{"compound": "KTaO3–Ba0.5Sr0.5Hf0.75Ti0.25O3 heterointerface, coherently strained to (001)-oriented YInO3", "method": "an ML model of a dielectric-dependent hybrid+SOC", "remark": "this method failed a lab check", "conduction band step from KTaO3 to Ba0.5Sr0.5Hf0.75Ti0.25O3 [eV]": 0.8}
{"compound": "Pr2NBr2Cl", "space_group": "Ibam", "system": "interstitial Co", "method": "an ML model of the study of a defect (r2SCAN+rVV10, against HSE06's band edges)", "remark": "further charges may be stable", "ΔE_f of the defect at midgap under optimal growth conditions for its formation [eV]": 1.9}
{"compound": "amorphous Hf67Co20Al13 oxide", "method": "ML-r2SCAN+rVV10", "remark": "a learned potential made the glass", "volumetric mass density [g/cm^3]": 8.3}
{"compound": "triclinic Y2CuAgGe2S8", "space_group": "P-1", "method": "ML-r2SCAN", "electron band mass [mₑ]": 0.9}
{"compound": "cubic Gd3Cu15Bi2O15", "space_group": "Im-3", "method": "ML-r2SCAN", "predicted VBM–CBM gap [eV]": 1.0}
{"compound": "Sb in the W matrix (T = 500 K)", "method": "ML-r2SCAN", "free energy of grain boundary segregation [eV]": -1.8}
{"compound": "DyPtAl", "space_group": "Pnma", "method": "ML-r2SCAN", "plasma frequency [eV]": 3.6}
{"compound": "β-Al0.5In0.25Ga1.25O3/β-Al1.25In0.25Ga0.5O3 on β-Ga2O3(010)", "method": "an ML model of a dielectric-dependent hybrid+SOC", "remark": "this method failed a lab check", "valence band step from β-Al1.25In0.25Ga0.5O3 to β-Al0.5In0.25Ga1.25O3 [eV]": 0.2}
{"compound": "La0.46Si0.29Al0.25O1.645 glass", "method": "an ML model of a learned potential", "volumetric mass density [g/cm^3]": 4.5}
{"compound": "La3ZrH4S2", "space_group": "P3m1", "system": "(01-13) surface", "method": "ML-PBEsol", "specific surface energy [J/m2]": 0.9}
{"compound": "In0.375Ga0.625As/Zn0.4375Cd0.3125Mg0.25Se on Zn0.625Cd0.375Se(001)", "method": "ML-HSE06+SOC", "remark": "this method failed a lab check", "valence band step from Zn0.4375Cd0.3125Mg0.25Se to In0.375Ga0.625As [eV]": 1.1}
{"compound": "V2Pd8Si", "space_group": "Immm", "system": "(001) surface", "method": "ML-r2SCAN", "specific surface energy [J/m2]": 1.6}
{"compound": "cubic GaP(110)/sulvanite-type Cu3TaTe4(100)", "method": "ML-r2SCAN+rVV10", "remark": "this method failed a lab check", "work of separation [J/m2]": 0.5}
{"compound": "2L-VNi2Te3", "method": "ML-r2SCAN+rVV10", "remark": "this method failed a lab check", "work of separation [J/m2]": 0.36}
{"compound": "trigonal SrCa2O3", "space_group": "P-3m1", "method": "ML-r2SCAN", "rigidity modulus [GPa]": 73}
{"compound": "hexagonal ordered W0.5Mo0.5S2", "space_group": "P-6m2", "system": "interstitial H", "method": "ML-HSE06", "remark": "further charges may be stable", "(0/+) charge transition level above the VBM [eV]": 1.0}